# Learned estimates of DFT results

Compound; Symmetry; System; Theory; Remark; Result
Cs2DyGeBiPdPb; Ibca; -; ML-DD-r2SCANH with spin-orbit coupling; 4f levels left out; estimated band-gap energy 0.70 eV
Ta host with Cd solute at T = 700 K; -; -; ML-r2SCAN; -; grain boundary segregation free energy -0.41 eV
amorphous 63.9Ga₂O₃–21.3ZrO₂–14.8HfO₂ (mol%); -; -; ML-r2SCAN+rVV10; a learned potential made the glass; E_form -2.41 eV per atom
rhombohedral V₂Cr₄O₉; #148; -; ML-r2SCAN+U and HSE06; -; static relative permittivity 12.7
hexagonal Re; #194; dilute limit of Pt doping; ML-r2SCAN; -; dissolution energy from the elemental solute -0.38 eV
tetragonal HfCuSiAs; #129; -; ML-r2SCAN; -; intraband plasma frequency 3.52 eV
ErH₂–ZnO(000-1) interface; -; -; ML-r2SCAN with HSE06 band edges; "this method failed a lab check; 4f levels left out"; ΦBn -0.01 eV
amorphous Ge₂₃Sb₇S₇₀; -; -; ML-r2SCAN; a learned potential made the glass; DC dielectric constant 7.11
monolayer Bi2Te3 on TiS2; -; -; ML-r2SCAN+rVV10; -; unrelaxed work of adhesion 0.26 J/m^2
cubic Li₂MgMn₃O₈; #198; -; ML-r2SCAN; -; modulus of rigidity 76 GPa
(01-13)-oriented trigonal YbCd(OH)₂Cl₂ surface; #156; -; ML-r2SCAN+rVV10; -; γ_surf 0.47 J/m^2
ML WSSe (Se side down)/Ir(110); -; -; ML-r2SCAN+rVV10 with HSE06 band edges; this method failed a lab check; ΦBn 1.05 eV
orthorhombic In₃Au₅; #65; paired In-on-Au and Au-on-In antisites, charge: 0; ML-r2SCAN; -; energy cost of swapping two nearby atoms 0.22 eV
Pm-3m LaB6(111) on Fd-3m Si(100); -; -; ML-r2SCAN+rVV10; this method failed a lab check; work of interfacial separation 1.63 J/m^2
rhombohedral Li₃Ga₂; #166; -; ML-r2SCAN; -; ΔHf -0.35 eV per atom
P6₃/mmc Mg(0001)/C2/m BaBiO₃(111) Schottky contact; -; -; ML-r2SCAN+rVV10 with HSE06 band edges; this method failed a lab check; ΦBn -0.44 eV
Ta(110) deposited on GaN(11−20) (wurtzite structure); -; -; ML-r2SCAN+rVV10 with HSE06 band edges; -; ΦBn 0.89 eV
rhombohedral Pd₃Te₈; #148; -; ML-r2SCAN+rVV10; -; ΔHf -0.22 eV per atom
R-3m PdCoO₂(0001)/P2₁2₁2₁ As₂O₅(110) Schottky contact, lattice match 4; -; -; ML-r2SCAN+rVV10 with HSE06 band edges; this method failed a lab check; ΦBn 0.63 eV
P-4m2 AlInP₂(100) [zincblende (110)]/Pnma BaH₂(001) junction, lattice match 2; -; -; ML-r2SCAN+rVV10 with HSE06 band edges; -; hole barrier from AlInP₂ into BaH₂ 1.45 eV
rhombohedral Gd₃YO₆; #148; -; ML-r2SCAN+rVV10; -; electron band mass 0.56 m_0
SrHf2O2N2; R-3m; at 300 K; ML-r2SCAN; -; monoisotopic lattice thermal conductivity 11.1 W m-1 K-1
tetragonal ZrFeSn₂; #115; -; ML-r2SCAN; -; modulus of rigidity 43.8 GPa
amorphous Ge₂₃Sb₁₃Te₄₈Se₁₆; -; -; ML-r2SCAN+rVV10; a learned potential made the glass; E_form -0.01 eV per atom